Estimates, from a fitted model

Columns: ML-estimated atomic volume Ω [Å^3]; ML-estimated bulk modulus B [GPa]; ML-estimated T_m [K]; ML-estimated Debye temperature [K]; ML-estimated linear thermal expansion coefficient [10⁻⁶/K]
CaYAgOsSe$_5$: 23.4 61 1335 199 12
ZnH$_2$Se$_2$S$_8$: 22.2 14 463 208 22
VH$_5$S$_2$NO$_7$: 9.87 29 569 376 20
O6H5CdP8 [P-1]: 14.82 19 607 278 19
K$_2$MgSiO$_4$ [Cmc2$_1$, no. 36]: 14.78 62 1562 455 16
YPd$_2$: 18.25 130 1781 268 13
Cu$_6$GaS$_8$: 17.63 90 1113 304 10
K$_4$BaLi$_4$S$_5$O$_{20}$: 14.13 35 1022 366 28
BaCuSbF: 22.5 54 1271 227 20
EuH5NO10P3: 10.95 47 883 393 13
Al$_7$CCr$_2$Ge$_4$Ni$_{10}$: 12.63 160 1390 401 13
CaSmFe$_2$O$_5$: 12.10 140 1762 452 12
RbMnInTe$_3$: 36.2 18 983 141 20
SrMg6O4 [Pnna]: 13.65 90 1703 559 16
KCaB$_3$O$_6$: 12.27 46 1273 441 16
MgNiCu: 13.70 110 1101 358 16
Tl3Ag2Bi7Pb3I16: 37.9 21 659 106 25
SiAgAsH$_3$OF$_9$: 12.34 18 398 218 26
H$_3$NiO$_7$SeY [Pnma, no. 62]: 10.69 70 1025 414 14
H9WS3.9O0.1N3: 13.00 13 514 226 26
Y$_2$AgSb$_3$: 25.6 69 1523 245 14
Zn2MnSn8F24: 16.06 29 667 214 19
CaAg$_2$Sb$_2$: 24.4 55 1108 184 19
Ag$_2$Rh$_3$O: 13.88 180 1351 259 11
La$_{0.94}$Ce$_{0.06}$Cr$_{0.45}$Co$_{0.05}$Ti$_{0.5}$O$_3$: 12.10 170 2384 485 10
Mn2In0.9Nd0.1SbO6: 11.79 160 1744 468 8
BaCuAsF: 20.1 63 1350 265 18
C4O4B2Se4Cl3: 20.6 9 439 171 26
RuAg$_2$P$_2$H$_2$CO$_8$: 12.60 37 800 268 16
K$_3$Nd$_5$Cr$_2$O$_{12}$: 14.61 120 2135 405 12
CsRb$_3$Pr$_2$S$_5$: 32.8 29 1336 199 20
La0.28Ca0.72B6: 10.05 170 2666 878 5.2